# Predictions of a model fitted to DFT for real and hypothetical materials (not first-principles results)

ML-r2SCAN predicts that Ga2AgBi2F14 [R-3] (remark: without LO-TO splitting) has an ω_max(Γ) of 551 cm^-1.
ML-r²SCAN+U gives V4SiTe4S4 [F-43m] (remark: without LO-TO splitting) an ω_max(Γ) of 438 cm^-1.
ML-r²SCAN+rVV10 predicts that Bi2AlCa2SIF4 [#14] (remark: without LO-TO splitting) has an ω_max(Γ) of 553 cm^-1.
ML-r²SCANh gives La3Ga3Si2SnO14 [P321] (remark: without LO-TO splitting) an ω_max(Γ) of 959 cm^-1.
ML-r²SCAN+U gives Ni4SnO8 [#166] (remark: without LO-TO splitting) an ω_max(Γ) of 662 cm^-1.
ML-r²SCANh gives NiSc3Ge2S6 [#146] (remark: without LO-TO splitting) an ω_max(Γ) of 341 cm^-1.
ML-r²SCAN+U gives SnZnB2O6 [#148] (remark: without LO-TO splitting) an ω_max(Γ) of 1245 cm^-1.
ML-r²SCAN+rVV10 predicts that ScCuRaS3 [#63] (remark: without LO-TO splitting) has an ω_max(Γ) of 324 cm^-1.
ML-r2SCAN predicts that Th7La3PoO28 [#39] (remark: without LO-TO splitting) has an ω_max(Γ) of 841 cm^-1.
ML-r²SCAN+U predicts that ZnMgTiO4 [Imma] (remark: without LO-TO splitting) has an ω_max(Γ) of 711 cm^-1.
ML-r2SCAN gives MoAsP [Pmn21] (remark: without LO-TO splitting) an ω_max(Γ) of 423 cm^-1.
ML-r2SCAN predicts that Sr3Na4Ge2N6 [#12] (remark: without LO-TO splitting) has an ω_max(Γ) of 703 cm^-1.
ML-r2SCAN gives Ga6Pr4O15 [#15] (remark: without LO-TO splitting) an ω_max(Γ) of 780 cm^-1.
ML-r²SCAN+U predicts that SrMn2As2O8 [#2] (remark: without LO-TO splitting) has an ω_max(Γ) of 872 cm^-1.
ML-r2SCAN predicts that MgSrSbF [#129] (remark: without LO-TO splitting) has an ω_max(Γ) of 302 cm^-1.
ML-PBE0 gives Hg2TeO5 [C2/c] (remark: without LO-TO splitting) an ω_max(Γ) of 752 cm^-1.